Neural-network predictions for known or invented materials (not calculations):

[an ML model of the study of adsorption in HSE06+D4 (starting from r2SCAN's structures)] Ti₂Fe₅GaB₂ (1 1 0) [P4/mbm, No. 127]: adsorption energy of S by HSE06+D4 = -3.23 eV
[ML-HSE06+SOC] GaP/Al₀.₃₁₂₅Ga₀.₆₈₇₅As₀.₆₂₅P₀.₃₇₅ heterojunction, pseudomorphic on GaAs₀.₅P₀.₅(001) (remark: this method failed a lab check): electron barrier from the first layer into the second = 0.15 eV